ML estimates for known or invented materials

formula; symmetry; method; mean interband ε2 from 800 to 2500 nm
MoPd5Au2; I4/mmm; ML-DFT (r2SCAN); 59.1
Al2Pt4Zr3; C2/m; ML-DFT (r2SCAN); 38.5